Machine-learning estimates (not simulated directly)

Formula  Symmetry  Case  Functional  Remark  Result
crystalline AgLa on amorphous Al2O3 with 4.5 O/nm² between them  -  -  ML-r²SCAN  a learned potential made the glass  unrelaxed work of separation 3.11 J m-2
(010) Nb2 O5 V1 surface  Pca21  from the bulk band edges  ML-r2SCAN+U  -  ionization potential 4.79 eV
Ca3SmY2B36  P4/mmm  -  ML-r²SCAN  -  free-carrier plasma frequency 3.75 eV
GeC3S8N8O4  P43212  -  ML-r²SCAN  -  average LTC at 300 K excluding isotope scattering, from r2SCAN Boltzmann transport calculations 1.01 W/m·K
ScNi2 on diamond(110)  -  -  ML-r2SCAN with HSE06 band edges  this method failed a lab check  electron injection barrier 4.17 eV
(401) As3 Cs2 In2 surface  C2/m  -  an ML model of the study of adsorption in HSE06+D4 (starting from r2SCAN's structures)  -  adsorption energy of sulfur from HSE06 with the D4 dispersion correction -0.83 eV
Hf2 Ni21 Se31 Te7  C2  -  ML-r²SCAN  -  estimated bandgap 0.00 eV
β-Ga2O3(100)–ZrRu interface  -  -  ML-r²SCAN  -  interfacial energy σ -2.05 J m-2
Ag1 Cu4 Y1  F-43m  neutral copper vacancy defect, Cu-rich chemical potentials  ML-r²SCAN  -  defect formation enthalpy ΔHf 1.07 eV
wurtzite-stannite Cu2MgSnS4  -  aluminum incorporated on the tin sublattice  ML-r2SCAN with HSE06 band edges  further charges may be stable  charge-state transition level (1−/0) referenced to the VBM 0.10 eV
Br1 Ca1 O4 Tc1  C2/m  neutral oxygen vacancy defect, O-rich chemical potentials  ML-r²SCAN  -  defect formation enthalpy ΔHf 3.23 eV
Cu2 Rh1 Sc1  I4/mmm  -  ML-r²SCAN  -  free-carrier plasma frequency 4.39 eV